# Output of a DFT surrogate for real and hypothetical materials (not calculations)

We ran ML-r2SCAN+U on a neutral Br vacancy in CdFeBr4 (space group C2/c) (Br-rich) and found that its formation energy is 3.06 eV.
We ran ML-r2SCAN+rVV10 on Cu2K2O3 (space group #199) and found that its bulk modulus is 50.3 GPa.
We ran ML-r²SCAN on Rh2CoBa (space group #146) and found that its shear modulus is 25.1 GPa.
We ran ML-r²SCAN on ScSi on In2AsP(110) and found that its interface energy is -0.22 J/m².
We ran an ML model of a dielectric-dependent hybrid+SOC on the junction between NaTa0.5Sb0.5O3 and PbHf0.5Ti0.5O3 grown on Ca0.5Pb0.5Zr0.5Hf0.5O3(001) (remark: this method failed a lab check) and found that its electron barrier from the first layer into the second is -0.13 eV.
We ran ML-HSE on Cd on the S site (CdS) in CdS (space group #186) (remark: further charges may be stable) and found that its transition level above valence band (0/-1) is 2.48 eV.
We ran ML-r²SCAN on Au4InAl16Mn9Pr2 (space group #12) and found that its plasma frequency is 2.20 eV.
When In2CaS4 (space group #148) is calculated with ML-HSE06 with spin-orbit coupling where it matters, over all directions, the mean electron effective mass is 0.32 m_e.
We ran ML-r2SCAN+rVV10 with HSE06 band edges on orthorhombic CoAsS(010) deposited on tetragonal MgSiAs2(101), fit 2 and found that its valence offset (film less substrate) is -0.42 eV.
We ran ML-r²SCAN on RbNbO3 (space group Fd-3m) and found that its estimated band gap is 2.96 eV.
We ran ML-r²SCAN on the (310) surface of La3Al (space group P42/n) and found that its surface energy is 0.87 J/m2.
When a-LaNbO4 in contact with Ge is calculated with ML-r2SCAN with hybrid band edges (remark: a learned potential made the glass; this method failed a lab check), the electron barrier is 2.08 eV.
When the (110) surface plane of ZnAg3Ba2 (space group #69) is calculated with ML-r²SCAN, the surface energy is 0.56 J/m2.
We ran ML-r²SCAN on RbAsSeO6 (space group P-3) (at 300 K) and found that its isotopically pure lattice thermal conductivity is 7.9 W/(m K).
When the (10-10) surface plane of BaAs2Al9 (space group #191) is calculated with ML-r²SCAN, the work function is 3.54 eV.
We ran ML-r²SCAN on amorphous SiO2/HfO2 with an oxide layer of 50% Po and 50% Ti (remark: a learned potential made the glass; this method failed a lab check; the HfO2 is largely crystalline) and found that its threshold shift is -0.741 V.